Estimated by a model fitted to DFT

ML-estimated HSE06 predicts that Na at an interstitial site and the Cu_In substitutional defect on neighbouring sites in bixbyite In2O3 has an association energy for Cu_In(+1) + Na_i(+1) → Cu_In–Na_i(+2) of -0.01 eV.

ML-HSE06 gives an extra Na atom between lattice sites next to Lu at a site normally held by Hf in HfZrO4 (Pc) (an ordered alloy) a binding energy (positive if they attract) (Lu_Hf(0) + Na_i(+1) → Lu_Hf–Na_i(+1)) of 0.11 eV.

ML-HSE06 predicts that C on O's site next to Mo on Zr's site in monoclinic ZrO2 (remark: shallow levels aren't counted) has a thermodynamic charge transition level (+8/+6) from the valence band of 1.68 eV.

ML-HSE06 predicts that the Ni_i defect as a nearest neighbour of a single Be atom replacing Al in α-Al2O3 has a defect-pair binding energy for Be_Al(-1) + Ni_i(+2) → Be_Al–Ni_i(+1) of 1.85 eV.

estimated HSE06 gives the Ga_Zn-Y_Zn complex in InGaZnO4 (P2/m) (an ordered alloy) a fixed-charge binding energy (q = +2) of -0.29 eV.

ML-predicted HSE06 gives F occupying one N site and an extra N atom between lattice sites side by side in h-BN (P63/mmc) an energy released by the reaction F_N(0) + N_i(-1) → F_N–N_i(-1) of 5.49 eV.

estimated r2SCAN gives the Ga interstitial with charge -1 in AlAs (zinc-blende) a migration energy of 1.04 eV.

ML-r2SCAN predicts that the Sb_Ga–V_Ga complex [-1] in Ga2O3 (C2/m) (β-phase) has an activation energy for migration of 3.03 eV.

ML-estimated HSE06 gives Zn at a Ga site beside Be on the Ga site in In0.5Ga0.5As, with In and Ga in alternate (001) planes (the real alloy is mostly random) a binding energy of the pair in charge state -2 of -0.29 eV.

ML-estimated r2SCAN predicts that Ag atom at an interstitial site in charge state +3 in TiO2 (rutile) has a migration energy of 0.73 eV.

ML-estimated HSE06 predicts that a complex of an extra, interstitial H atom and a Li_i interstitial in diamond-cubic Ge has a binding energy, neutral complex from neutral partners of 1.44 eV.

ML-predicted r2SCAN predicts that Ga(i) with charge +1 in ZnSe (F-43m) (zinc-blende) has a migration barrier of 0.91 eV.

ML-HSE06 predicts that substitutional Sr on the Mg site next to an empty O lattice site in B1 MgO has an energy released by the reaction Sr_Mg(0) + v_O(+2) → Sr_Mg–v_O(+2) of 0.64 eV.

ML-HSE06 gives the nearest-neighbour configuration of Y occupying one Hf site and one Ca atom in place of a host Hf atom in HfO2 (Pca21) (remark: shallow levels aren't counted) a thermodynamic +1/0 level above the valence band of 0.6 eV.

ML-HSE06 gives the C_Al-In_Al pair in wurtzite AlN a charge-neutral pair binding energy of 0.4 eV.

estimated r2SCAN gives interstitial As carrying total charge -1 in orthorhombic YF3 a rate-limiting migration barrier of 0.58 eV.

ML-estimated HSE06 predicts that a nearest-neighbor pair of Si at a Sn site and Ge in place of one Sn atom in rutile SnO2 (P42/mnm) has a stabilization energy of the pair in Ge_Sn(+1) + Si_Sn(+1) → Ge_Sn–Si_Sn(+2) of 0.09 eV.

ML-predicted HSE06 gives a single Na interstitial in the first coordination shell of substitutional Al on the Si site in silicon a binding energy in the neutral charge state of 1.71 eV.

ML-estimated r2SCAN predicts that vacancy-mediated vanadium diffusion on the titanium sublattice in rock-salt titanium carbide (Fm3̄m, cubic) has a migration barrier of 5.04 eV.

ML-estimated r2SCAN predicts that the As interstitial with charge +1 in Y3Al5O12 (garnet) has a kinetic barrier to long-range diffusion of 0.8 eV.

ML-HSE06 gives a complex of La at a Cu site and interstitial Li in Cu2O (Pn-3m) a binding energy of the pair in charge state +1 of 0.29 eV.

ML-estimated HSE06 predicts that the Cl_Se substitutional defect with one Ti atom in place of a host W atom as its nearest neighbour in bulk 2H-WSe2 has a binding energy (positive if they attract) (between neutral defects) of 2.07 eV.

surrogate HSE06 gives Si at an interstitial site in the first coordination shell of the Ge-on-Si substitution in 4H-SiC (remark: shallow levels aren't counted) a transition level above valence band (-1/-2) of 3.1 eV.

ML-estimated r2SCAN predicts that Ca_i with charge +2 in rhombohedral LaAlO3 has a hopping barrier for long-range diffusion of 1.51 eV.

ML-estimated HSE06 gives N on O's site next to a vacancy of N in orthorhombic Si2N2O (remark: shallow levels aren't counted) a depth of the 0/-1 level below the CBM of 2.65 eV.

surrogate HSE06 gives a Cl_i interstitial beside substitutional silicon on the gallium sublattice in zinc-blende GaAs (remark: shallow levels aren't counted) a ε(+2/0) − E_V of 0.37 eV.

ML-predicted HSE06 gives Be at a site normally held by In paired with C substituting for In at nearest-neighbour distance in zinc-blende InP a charge-neutral pair binding energy of 1.62 eV.

surrogate HSE06 predicts that the nearest-neighbour configuration of one Lu atom in place of a host Zn atom and Mo occupying one Zn site in zinc-blende ZnS has a fixed-charge binding energy for Lu_Zn(+1) + Mo_Zn(0) → Lu_Zn–Mo_Zn(+1) of 0.24 eV.

ML-estimated HSE06 gives a complex of Sr replacing a La atom and Ta substituting for La in hexagonal La2O3 (remark: shallow levels aren't counted) a ε(0/-1) referenced to the valence band edge of 4.55 eV.

ML-predicted HSE06 predicts that an Y atom occupying a Ga site beside Ta replacing a Ga atom in zinc-blende GaP (F-43m) (remark: shallow levels aren't counted) has a ε(+1/0) measured down from the conduction band edge of 0.93 eV.

ML-predicted HSE06 gives a single Sn atom replacing Si directly beside one Cd atom in place of a host Si atom in α-quartz SiO2 a binding energy with pair and constituents neutral of 0.52 eV.

surrogate HSE06 predicts that the Ca_Mo-V_Mo pair in 2H-MoS2 (P63/mmc) has an energy released by the reaction Ca_Mo(0) + v_Mo(0) → Ca_Mo–v_Mo(0) of 2.41 eV.